Values estimated by a neural network for materials that may not exist.

formula, space group, system, functional, remark, result
"non-crystalline Ga-As-Sb-Ge (18 at.% As, 14 at.% Sb and 7 at.% Ge, balance Ga)", -, -, ML-r²SCAN with HSE06's shift, a learned potential made the glass; this method failed a lab check, predicted Tauc bandgap Eg 0.66 eV
Lu3MgZrN5, #8, (31-2)-oriented surface, ML-r²SCAN, -, E_vac − E_VBM 3.60 eV
solid solution of manganese in palladium at a temperature of 500 K, -, -, ML-r²SCAN, -, segregation free energy at grain boundaries (ΔF_seg) -0.02 eV
hafnium yttrium titanium oxide glass (Hf0.39Y0.35Ti0.26O1.825), -, -, ML-r²SCAN, a learned potential made the glass, total dielectric constant (electronic + ionic) 21.3
"Se-Te-Ge glass (39 at.% Te and 7 at.% Ge, balance Se)", -, -, ML-r²SCAN+rVV10, a learned potential made the glass, Young's modulus E 16.0 GPa
Sc2S3 (scandium(III) sulfide), #12, "fluorine substitutional on sulfur (FS), growth conditions most conducive to defect formation", ML-r²SCAN with HSE06 band edges, further charges may be stable, defect formation energy E^f for a mid-gap Fermi level 0.05 eV
Co(0001) on an olivine-type BeAl2O4(100) substrate, -, -, ML-r²SCAN+rVV10, this method failed a lab check, work of separation 1.71 J/m2
BaPt4In3, #123, -, ML-r²SCAN, -, plasma frequency ωp 4.88 eV
ordered K0.25Na0.75BaCl3, #155, -, ML-r²SCAN+rVV10, -, formation enthalpy -2.61 eV per atom
NdCu4P12, #3, -, ML-r²SCAN, -, shear modulus G 51 GPa
P-6m2 NbN(10-10)/Fd-3m Si(100) stack, -, -, ML-r²SCAN+rVV10 with HSE06 band edges, this method failed a lab check, ΦBn 0.46 eV
Re2O4Cl5, #1, -, ML-r²SCAN, without LO-TO splitting, highest-frequency Γ mode without LO–TO splitting 1063 cm^-1
bilayer CoNiSe4, -, -, ML-r²SCAN+rVV10, this method failed a lab check, work of separation 0.686 J/m2
ZrNiIr, #67, -, ML-PBEsol with spin–orbit coupling, -, ρ(300 K) 25.0 micro-ohm cm
Ga(OH)2Br, #14, (10-1)-oriented surface, ML-r²SCAN, -, surface energy σ 0.25 J/m2
SrRa2Bi2, #164, "(0001)-oriented surface, from the bulk band edges", ML-r²SCAN+rVV10, -, E_vac − E_VBM 2.44 eV
Ag (silver), #194, Ni in dilute solid solution, ML-r²SCAN, -, heat of solution with respect to the pure elemental solute 0.93 eV
Ga2CrMoO6, #15, "(100)-oriented surface, from the bulk band edges", ML-r²SCAN+U, -, E_vac − E_VBM 6.69 eV
MoPd2Cr, #139, -, ML-r²SCAN, -, shear modulus G 92 GPa
Li3Pd12US16, #202, (211)-oriented surface, ML-RPBE, -, O adsorption energy (RPBE) 0.47 eV
Tl2TiO5, #62, (100)-oriented surface, ML-r²SCAN+U+rVV10, -, surface energy σ 1.05 J/m2
solid solution of zinc in gold at a temperature of 900 K, -, -, ML-r²SCAN, -, segregation free energy at grain boundaries (ΔF_seg) -0.19 eV
Si37.6Ba4.2O15.7N42.5 glass, -, -, ML-r²SCAN, a learned potential made the glass, total dielectric constant (electronic + ionic) 8.6
Tl4Au6Se5, #190, "thallium-on-gold antisite (TlAu), growth conditions most conducive to defect formation", ML-r²SCAN with HSE06 band edges, further charges may be stable, defect formation energy E^f for a mid-gap Fermi level 0.52 eV
Ta5Nb2Co6, #166, (10-14)-oriented surface, ML-RPBE, -, DFT-RPBE OH adsorption energy -1.67 eV
CsCoYF6, #12, -, ML-r²SCAN+U, -, hole effective mass mp* 37 m_0
RbTaN2, #122, 300 K, ML-r²SCAN, -, lattice thermal conductivity κl in the absence of isotopic disorder 2.63 W/(m K)
ZrSn2O6, Pmn21, -, ML-DD-r²SCANH with spin-orbit coupling, -, predicted band-gap energy 4.60 eV
"Sb-P-As glass (34 at.% P and 12 at.% As, balance Sb)", -, -, ML-r²SCAN+rVV10, a learned potential made the glass, formation energy 0.14 eV per atom
Li3Ca6Br10Cl5, P-1, -, ML-r²SCAN+rVV10, -, me* 0.71 m_0
F-43m GaAs(111)B on P-3m1 La2O2Se(0001), -, -, ML-r²SCAN+rVV10 with HSE06 band edges, -, barrier height for holes going from GaAs to La2O2Se 0.91 eV
NiGa/4H-SiC(0001), -, -, ML-r²SCAN with HSE06 band edges, this method failed a lab check, ΦBn 1.36 eV